# Predictions of a model fitted to DFT

[ML-r²SCAN and r²SCAN+rVV10] Ag2HgGeTe4 (P-1, no. 2): ε_inf = 13.6
[ML-r²SCANh] SrCuHg8O10 (Fdd2, no. 43): ε_inf = 5.18
[ML-HSE] Ba3Lu2GeO8 (Cm, no. 8): ε_inf = 3.64
[ML-r²SCANh] KBa3Ti3NbO12 (R3, no. 146): ε_inf = 4.91
[ML-r²SCAN] Sc2SbNSe3 (P-3m1): high-frequency dielectric constant ε_∞ (r2SCAN) = 12.6
[ML-HSE] Tb2AlSe2O7F3 (P2_1/m, no. 11): ε_inf = 2.97
[ML-r²SCAN and r²SCAN+rVV10] AlSiSe3 (P-31m, no. 162): ε_inf = 6.88
[ML-HSE] KGa3AgS5 (Pnma, no. 62): ε_inf = 4.87
[ML-r²SCAN] TlInCl6 (C2/c, no. 15): high-frequency dielectric constant ε_∞ (r2SCAN) = 3.56
[ML-HSE] RhTa2O6 (P4_2/mnm, no. 136): ε_inf = 6.07
[ML-r²SCAN] Hf2B2O7 (C2/m, no. 12): high-frequency dielectric constant ε_∞ (r2SCAN) = 3.69
[ML-HSE] K3FeN2 (Ibam, no. 72): ε_inf = 4.44